Estimates, from a fitted model

For each compound: ML-estimated band gap [eV]; ML-estimated volume per atom [Å³]
GdCoS2 [R-3m]: 0.89, 18.8
Y4Se3C4: 1.50, 19.1
O16H22Br6F2Cl2Ge: 4.36, 12.6
Nd0.8Er0.2OF: 5.91, 14.5
CaLaSeO: 2.08, 22
Ca5PN5: 2.09, 15.4
Cu2GeSe2.81S0.19 [Imm2]: 0.95, 21
Dy3AgTe5: 1.04, 31